Estimates from a network trained on simulations for known or invented materials (not first-principles results).

Task: estimate the ML-r2SCAN result for LaScZn [P4/nmm].
Answer: reflectance at 450 nm 57.8 %

Q: What does ML-r2SCAN+rVV10 give for Be2Rb7KP4 [R32] (calculated at 300 K)?
A: The thermal diffusivity due to phonons is 0.60 mm²/s.

Q: What does ML-r2SCAN give for InLaS3 [Pnma]?
A: The valence-band density-of-states effective mass is 2.24 m0.

Q: What does ML-r2SCAN give for ScTiSbO6 [P42nm]?
A: The maximum longitudinal piezoelectric stress coefficient is 0.54 C/m².